Formula & Space group & Method & Lowest Drude plasma frequency [eV] \\
\hline
NbCoAs (niobium cobalt arsenide) & Pnma, #62 & ML-r2SCAN & 2.08 \\